Predictions of a model fitted to DFT for possibly hypothetical materials:

We ran ML-r2SCAN on PdSiGa3 (P21/m, #11) and found that its absorption cross section per particle volume (C_abs/V) for a small sphere immersed in water, 700 to 1350 nm is 3.14 μm²/μm³.
We ran ML-r2SCAN on Li2AgSb (F-43m, #216) and found that its electron effective mass including polaronic renormalisation is 0.088 m_e.
We ran ML-r²SCAN+rVV10 with HSE06 band edges on a native Ga interstitial (Ga_{i}) in Ga2Ti4O11 (P-1, #2) (remark: further charges may be stable) and found that its E_CBM - E(0/-) is 0.26 eV.
We ran ML-r2SCAN on Sc3MnZnIr (Cmmm, #65) and found that its reflectance at 550 nm is 43.4 %.
When YWN3 (Pmc21, #26) is calculated with ML-r²SCAN shifted to the HSE06 gap, the threshold energy for direct absorption of 10 per micrometer is 3.12 eV.
When Zr6Ni18CuAl14 (Pm-3, #200) is calculated with ML-r2SCAN, the negative of the ratio of the real to the imaginary part of the permittivity at 633 nm is 0.06.
When SrZr (Pnma, #62) is calculated with ML-r2SCAN, the reflection dip wavelength λ_dip is 583 nm.
We ran ML-r2SCAN on MoCaP2 (Pnma, #62) and found that its binding energy per atom relative to free atoms (SOC included) is 4.49 eV per atom.